# Machine-learning estimates for real and hypothetical materials (not calculations)

ML-r²SCAN gives cubic TmRh3Ni (space group Pm-3m, No. 221) a phonon contribution to the Helmholtz free energy (T = 1000 K) of -419 meV/atom.